Calculated results with some random noise added

hexagonal BN, B monovacancy (V_B) by approximate HSE06 (remark: v_B(-3) may not be converged; v_B can rearrange into a lower defect) -> (−3/−2) triple acceptor level below the conduction band 0.79 eV
monoclinic ZrO2 (space group P21/c), F–Hf complex (F_O–Hf_Zr) by approximate HSE06 -> E_bind (F_O^{•} + Hf_Zr^{×} → (F_O-Hf_Zr)^{•}, isolated defects minus complex) 0.12 eV
monoclinic HfO2 (space group P21/c), oxygen divacancy (V_O–V_O) by approximate HSE06 -> (+1/+2) double donor level above the valence band 3.14 eV
bulk 2H-MoS2, migration of the Ar interstitial, neutral charge state by approximate r2SCAN (remark: r2SCAN's barrier changed by -0.35 eV from the smaller supercell to the larger, so it may not be converged in the cell's size) -> barrier to migration along the (0 0 1) plane 1.4 eV
alpha-Al2O3 (space group R-3c), F on O's site next to interstitial O by approximate HSE06 (remark: F_O–O_i(0) has rearranged away from the named sites) -> E_bind (neutral pair from neutral constituents, isolated defects minus complex) 5.46 eV
zinc-blende InP (space group F-43m), Mg on In's site next to P on In's site by approximate HSE06 -> E_bind (Mg_In′ + P_In^{×} → (Mg_In-P_In)′, isolated defects minus complex) 0.29 eV
GaN, B–F complex (B_Ga–F_N) by approximate HSE06 -> E_bind (neutral pair from neutral constituents, isolated defects minus complex) 1.45 eV
GaAs (space group F-43m), Mo migration by the interstitial mechanism, zinc-blende, charge +2, unpaired electrons: 2 by approximate HSE06 (remark: If the spin changes on the way, to 4 unpaired electrons, the barrier in r2SCAN could be as low as 1.17 eV; If the spin changes on the way, to 4 unpaired electrons, the barrier in HSE06 could be as low as 1.20 eV) -> migration barrier for 3D percolation 1.42 eV
quartz (SiO2) (space group P3221), P–vacancy complex (P_Si–V_O) by approximate HSE06 (remark: P_Si–v_O(+3) may not be converged) -> E_bind (P_Si^{•} + V_O^{••} → (P_Si-V_O)^{•••}, isolated defects minus complex) -2.47 eV
β-SiC, P–vacancy complex (P_Si–V_Si) by approximate HSE06 (remark: P_Si–v_Si can rearrange into a lower defect; v_Si can rearrange into a lower defect) -> E_bind (neutral pair from neutral constituents, isolated defects minus complex) 1.39 eV
beta-Ga2O3 (space group C2/m), Li–N complex (Li_Ga–N_O) by approximate HSE06 -> E_bind (Li_Ga′ + N_O^{•} → (Li_Ga-N_O)^{×}, isolated defects minus complex) 1.47 eV
ZnO, In–Mg complex (In_Zn–Mg_Zn) by approximate HSE06 -> E_bind (neutral pair from neutral constituents, isolated defects minus complex) -0.11 eV
ZrHfO4 (space group Pc), O monovacancy (V_O), ordered alloy by approximate HSE06 -> (+1/+2) double donor level above the valence band 3.44 eV
bixbyite In2O3, Ga–O complex (Ga_In–O_i) by approximate HSE06 -> E_bind (Ga_In^{×} + O_i^{••} → (Ga_In-O_i)^{••}, isolated defects minus complex) 0.14 eV
quartz-type GeO2, Y–H complex (Y_Ge–H_i) by approximate HSE06 (remark: Y_Ge can rearrange into a lower defect) -> E_bind (Y_Ge′ + H_i^{•} → (Y_Ge-H_i)^{×}, isolated defects minus complex) 1.73 eV
anatase TiO2 (space group I41/amd), Al on Ti's site next to a vacancy of O by approximate HSE06 -> E_bind (neutral pair from neutral constituents, isolated defects minus complex) 2.99 eV